Machine-learning estimates, not calculations

Calculations on a film of orthorhombic CsCuO(110) on monoclinic In₂Ge₂O₇(110) with estimated r2SCAN+rVV10 yield a work of separation of 0.56 J/m².
Calculations on the Sr-terminated SrZrO₃(010)–Mg(0001) interface with estimated r2SCAN+rVV10 (remark: this method failed a lab check: a work of adhesion's change between two substrates) yield a work of separation of 0.74 J/m².
With estimated r2SCAN+rVV10, we obtain for Pnma Cr3C(010) on Cmce Ga(100) a work of separation of 3.95 J/m².
With estimated r2SCAN+rVV10, we obtain for Pm-3m MgAu(110) on I-42m V3S(110) a work of separation of 2.1 J/m².
Calculations on a film of cubic Rh(111) on tetragonal Bi₂O₂Te(112) with estimated r2SCAN+rVV10 (remark: this method failed a lab check: work of separation) yield a work of separation of 1.85 J/m².
With estimated r2SCAN+rVV10, we obtain for a film of hexagonal YGa₂(10-11) on rhombohedral Bi₂GeTe₄(0001) (remark: this method failed a lab check: work of separation) a work of separation of 0.73 J/m².
With estimated r2SCAN+rVV10, we obtain for a film of rhombohedral GeTe(11-20) on rhombohedral BaGeF₆(01-12) a work of separation of 0.27 J/m².
With estimated r2SCAN+rVV10, we obtain for P42/mnm SnO2(100) on Fm-3m SrSe(100) a work of separation of 0.58 J/m².
With estimated r2SCAN+rVV10, we obtain for a film of tetragonal FePt(001) on orthorhombic SrY₂O₄(100) (remark: this method failed a lab check: work of separation) a work of separation of 0.71 J/m².
Calculations on a film of cubic V₃Ge(100) on rhombohedral BaSnF₆(10-10) with estimated r2SCAN+rVV10 (remark: this method failed a lab check: work of separation) yield a work of separation of 1.07 J/m².
Calculations on a film of cubic ZrCoBi(110) on cubic CuCl(110) with estimated r2SCAN+rVV10 yield a work of separation of 1.25 J/m².
With estimated r2SCAN+rVV10, we obtain for I41/amd Mo2N(101) on P-31c Ti6O(10-10) a work of separation of 5.05 J/m².
Calculations on a film of cubic Ta(111) on rhombohedral RbTbS₂(10-14) with estimated r2SCAN+rVV10 (remark: this method failed a lab check: work of separation) yield a work of separation of 1.77 J/m².
With estimated r2SCAN+rVV10, we obtain for a film of cubic V₃Ge(110) on cubic Pt(110) a work of separation of 7 J/m².
With estimated r2SCAN+rVV10, we obtain for a film of hexagonal SrAg₅(0001) on cubic SmRh(111) a work of separation of 2.24 J/m².
With estimated r2SCAN+rVV10, we obtain for a film of monoclinic InTaO₄(010) on hexagonal AlN(10-10) a work of separation of 2.86 J/m².
Calculations on Pm-3m LaZn(111) on P42/mnm IrO2(101) with estimated r2SCAN+rVV10 yield a work of separation of 4.41 J/m².
Calculations on the BaO(110)–Os(0001) interface with estimated r2SCAN+rVV10 (remark: this method failed a lab check: a work of adhesion's change between two substrates) yield a work of separation of 1.22 J/m².
With estimated r2SCAN+rVV10, we obtain for a film of hexagonal NbAu₂(11-20) on cubic Ca₃PN(110) (remark: this method failed a lab check: work of separation) a work of separation of 1.46 J/m².
Calculations on a film of cubic Co(100) on TiO₂(100) (P4₂/mnm) with estimated r2SCAN+rVV10 (remark: this method failed a lab check: work of separation) yield a work of separation of 1.3 J/m².
Calculations on a film of cubic VIr₃(111) on cubic Rb₂S(111) with estimated r2SCAN+rVV10 (remark: this method failed a lab check: work of separation) yield a work of separation of 0.8 J/m².
With estimated r2SCAN+rVV10, we obtain for a film of cubic YbHg(100) on hexagonal MoN(10-10) a work of separation of 2.86 J/m².
With estimated r2SCAN+rVV10, we obtain for a film of orthorhombic Cu₂HgSiSe₄(010) on cubic CaF₂(111) a work of separation of 0.28 J/m².
Calculations on a film of cubic ZnFe₂O₄(100) on cubic PbS(100) with estimated r2SCAN+rVV10 yield a work of separation of 1.26 J/m².
With estimated r2SCAN+rVV10, we obtain for a film of monoclinic Pt₃Si(11-1) on cubic ScNi₂(111) a work of separation of 4.52 J/m².
With estimated r2SCAN+rVV10, we obtain for I4/mmm Ca4P2O(001) on Fd-3m Y2Ti2O7(100) a work of separation of 1.02 J/m².
Calculations on a film of cubic Mo₃Al₂C(100) on rhombohedral FeBO₃(10-14) with estimated r2SCAN+rVV10 (remark: this method failed a lab check: work of separation) yield a work of separation of 1.96 J/m².
With estimated r2SCAN+rVV10, we obtain for the NbB(010)–Al(111) interface (remark: this method has passed no lab check, and failed one on pairs that react) a work of separation of 3.55 J/m².
With estimated r2SCAN+rVV10, we obtain for P63/mmc Ti(0001) on P6/mmm VB2(10-11) a work of separation of 5.18 J/m².
Calculations on P63/mmc Ti2InN(10-10) on I41/amd ScVO4(110) with estimated r2SCAN+rVV10 (remark: this method failed a lab check: work of separation) yield a work of separation of 1.27 J/m².
With estimated r2SCAN+rVV10, we obtain for a film of cubic PrMg(100) on cubic ZrIr₃(111) a work of separation of 3.46 J/m².
With estimated r2SCAN+rVV10, we obtain for a film of orthorhombic Cu₃Sn(001) on cubic YSb(100) a work of separation of 1.13 J/m².